These calculated values have been blurred a little, so none is exact

Q: What does approximate HSE give for the Sr_Hf–H_i pair in monoclinic hafnium oxide in P2_1/c, #14 (remark: the host may rearrange around Sr_Hf–H_i(+1))?
A: The (+1/-1) thermodynamic transition level above the valence band edge is 1.29 eV.

Q: What does approximate HSE give for C on Si's site next to interstitial Na in alpha-quartz SiO2 in P3221 (remark: C_Si–Na_i can rearrange into a lower defect)?
A: The (+1/0) thermodynamic transition level above the valence band edge is 5.71 eV.

Q: What does approximate HSE give for the P_C–V_C pair in cubic diamond (carbon)?
A: The acceptor ionization energy (0/-1) is 1.02 eV.

Q: What does approximate HSE give for a Zn_Sn center in tetragonal rutile tin dioxide (remark: the host may rearrange around Zn_Sn(+2))?
A: The (+2/+1) thermodynamic transition level above the valence band edge is -0.02 eV.

Q: What does approximate HSE give for the C_O–Cl_O pair in alpha-alumina in R-3c, #167 (remark: C_O–Cl_O(+5) may not be converged; C_O–Cl_O(+4) may not be converged; the host may rearrange around C_O–Cl_O(+4); the host may rearrange around C_O–Cl_O(+5))?
A: The (+5/+4) thermodynamic transition level above the valence band edge is 1.19 eV.

Q: What does approximate HSE give for the Ca_Zr–N_O pair in monoclinic zirconia in P2_1/c, #14 (remark: the host may rearrange around Ca_Zr–N_O(0))?
A: The (+1/0) thermodynamic transition level above the valence band edge is 2.22 eV.

Q: What does approximate HSE give for the F_O–N_O pair in hafnium silicate (HfSiO4) in I4_1/amd, #141?
A: The (+2/+1) thermodynamic transition level above the valence band edge is 1.28 eV.

Task: estimate the approximate HSE result for the C_O–Zr_Ga pair in monoclinic gallium oxide (remark: C_O–Zr_Ga(+5) has rearranged away from the named sites; C_O–Zr_Ga(+5) may not be converged; C_O–Zr_Ga(+4) has rearranged away from the named sites; C_O–Zr_Ga(+4) may not be converged).
Answer: (+5/+4) thermodynamic transition level above the valence band edge 2.02 eV

Task: estimate the approximate HSE result for a vacancy of Al next to interstitial H in zinc-blende AlAs in F-43m (remark: v_Al–H_i can rearrange into a lower defect).
Answer: (-1/-2) thermodynamic transition level above the valence band edge 0.83 eV

Q: What does approximate HSE give for the B_Mg–F_O pair in B1 magnesium oxide (remark: B_Mg–F_O can rearrange into a lower defect)?
A: The (+1/0) thermodynamic transition level above the valence band edge is 5.74 eV.

Q: What does approximate HSE give for N vacancy in wurtzite AlN in P63mc?
A: The (-1/-2) thermodynamic transition level above the valence band edge is 5.43 eV.

Task: estimate the approximate HSE result for the N_Si–Sn_Si pair in silicon-I.
Answer: (+1/0) thermodynamic transition level above the valence band edge 0.31 eV

Q: What does approximate HSE give for the V_Si–O_i pair in 4H-silicon carbide (remark: v_Si–O_i(0) can rearrange into a lower defect; v_Si–O_i can rearrange into a lower defect)?
A: The (+1/0) thermodynamic transition level above the valence band edge is 0.9 eV.

Task: estimate the approximate HSE result for the C_Ga–O_N pair in wurtzite gallium nitride in P6_3mc, #186.
Answer: (+2/+1) thermodynamic transition level above the valence band edge 2.32 eV

Q: What does approximate HSE give for a P_Te center in zinc-blende cadmium telluride in F-43m, #216 (remark: the host may rearrange around P_Te(+1))?
A: The (+1/-1) thermodynamic transition level above the valence band edge is 0.04 eV.

Q: What does approximate HSE give for the N_O–H_i pair in A-type lanthanum oxide (remark: N_O–H_i(+5) may not be converged; the host may rearrange around N_O–H_i(+2))?
A: The (+5/+2) thermodynamic transition level above the valence band edge is 1.72 eV.